Estimated by a model fitted to DFT

| Crystal | Method | Interfacial work of separation [J/m²] |
|---|---|---|
| Fm-3m VN(100) deposited on Fd-3m LaMg2(100) | ML-predicted r2SCAN+rVV10 | 1.63 |
| P4/mmm FeNi(001) on I4/m Hf5Te4(100) | ML-predicted r2SCAN+rVV10 | 1.59 |